| Compound | Symmetry | Theory | Electronic DOS at the Fermi energy [per eV per atom] |
|---|---|---|---|
| Hf4Mo3Ni5 | Amm2 | ML-r²SCAN | 0.86 |
| Sc3Rh2Ga | P4/mmm | ML-r²SCAN | 0.399 |
| La$_{2}$PdGa$_{3}$ | Fmmm | ML-r²SCAN | 0.71 |
| Y$_{8}$GaAs$_{3}$Se$_{4}$ | R$\bar{3}$m | ML-r²SCAN | 0.260 |
| Er$_{6}$NiPd | P$\bar{3}$1c | ML-r²SCAN | 0.93 |
| Cr$_{6}$CoGeS$_{8}$ | F$\bar{4}$3m | ML-r²SCAN | 0.250 |
| YGe$_{5}$ | P6/mmm | ML-r²SCAN | 0.382 |
| TiRhPtCu | Pm | ML-r²SCAN | 0.266 |
| SrCu2Ag3 | Cmcm | ML-r²SCAN | 0.347 |
| Ca$_{2}$ZnAg$_{3}$ | P$\bar{3}$m1 | ML-r²SCAN | 0.475 |
| Ce$_{3}$PdIn$_{11}$ | P4/mmm | ML-r²SCAN | 0.539 |
| YbCu$_{4}$Pt | F$\bar{4}$3m | ML-r²SCAN | 0.674 |
| Mg3AuZn8 | R3m | ML-r²SCAN | 0.220 |
| La2Zn5Mg3 | Ibam | ML-r²SCAN | 0.602 |
| Pt$_{2}$Pd | C2/m | ML-r²SCAN | 1.49 |
| NbPd$_{4}$Sn$_{4}$ | I4/mmm | ML-r²SCAN | 0.504 |
| Eu$_{4}$Bi$_{2}$Sb | I$\bar{4}$2d | ML-r2SCAN+rVV10 | 0.84 |
| Ba$_{2}$Ni$_{6}$AuZn | C2/m | ML-r²SCAN | 0.690 |
| Ti$_{4}$Mn$_{3}$Al | P4/mmm | ML-r²SCAN | 0.524 |
| CoTi8Rh4 | C2/m | ML-r²SCAN | 0.641 |
| Sr$_{2}$Mn$_{2}$Ga | C2/m | ML-r²SCAN | 0.566 |
| Os$_{2}$Be$_{17}$ | R$\bar{3}$m | ML-r²SCAN | 0.165 |
| La8Mg3FeNi3Sn | P21/m | ML-r²SCAN | 0.83 |
| MnPd$_{12}$Sn$_{3}$ | P4/mmm | ML-r²SCAN | 0.521 |
| Cr$_{4}$Co$_{3}$CuS$_{16}$ | Immm | ML-r2SCAN+rVV10 | 0.391 |
| Mg2Ag3Au3 | Immm | ML-r²SCAN | 0.263 |
| SrAuN | P4/nmm | ML-r²SCAN | 0.091 |
| Ti$_{6}$CoSe$_{2}$ | P$\bar{6}$2m | ML-r²SCAN | 0.622 |
| Zr$_{3}$CuRu$_{2}$ | P4/mmm | ML-r²SCAN | 0.505 |
| Y9ZnNi42 | Pnma | ML-r²SCAN | 0.78 |
| Sc$_{3}$Mg$_{3}$In$_{2}$ | Pmmm | ML-r²SCAN | 0.642 |
| La$_{8}$SbCu$_{3}$Se$_{4}$ | I4/mmm | ML-r2SCAN+rVV10 | 0.687 |